According to ML-HSE06, Ho_{Au} in monoclinic Au2SiSe3 [P2_1/c] (remark: further charges may be stable; 4f levels left out) has a (1+/0) thermodynamic transition level above the valence band edge of 1.32 eV.

At the ML-r2SCAN+rVV10 with HSE06 band edges level, Fm-3m SrO(100) on Fm-3m BaS(100) shows a valence band lineup (film measured from the substrate) of -0.43 eV.

At the ML-r2SCAN+rVV10 with HSE06 band edges level, a CaO(100)/MgTe2(110) junction shows a valence band lineup (film measured from the substrate) of -1.30 eV.

According to ML-r2SCAN, amorphous SiO2/HfO2 with an oxide layer of 75% Sc and 25% Y (remark: a learned potential made the glass; this method failed a lab check; the HfO2 is largely crystalline) has a ΔV_T of -0.188 V.

At the ML-HSE06 level, F_{Te} in monoclinic Ca5BaTe6 [C2/m] (remark: further charges may be stable) shows a (1+/0) thermodynamic transition level above the valence band edge of 2.24 eV.

According to ML-r2SCAN, the (110) face of orthorhombic Al4BaO7 [Pmn2_1] (from the bulk band edges) has an IP of 7.09 eV.

According to ML-r2SCAN+rVV10, rhombohedral SrSb2V4O16 [R-3] has a bulk modulus B_0 of 39.7 GPa.

According to ML-r2SCAN+rVV10, a-Ge–Si–As–Te (31 at.% Ge, 6 at.% Si, 39 at.% As and 24 at.% Te) (remark: a learned potential made the glass) has a tensile modulus of 34.7 GPa.

At the ML-PBEsol with spin–orbit coupling level, tetragonal Al2Nb5Sb [I4/mcm] shows an electron-phonon resistivity at 300 K of 49 micro-ohm cm.

At the ML-r2SCAN level, hexagonal Hf6GeSi2 [P-62m] shows a free-carrier plasma frequency of 2.87 eV.

At the ML-r2SCAN+rVV10 level, Td-MoTe2/single-layer PtS2 shows a work per unit area to rigidly separate the interface of 0.29 J m⁻².

According to an ML model of a learned potential, a-Si–Sb–Se–S (24 at.% Si, 23 at.% Sb, 32 at.% Se and 21 at.% S) has a specific mass of 3.48 g/cm^3.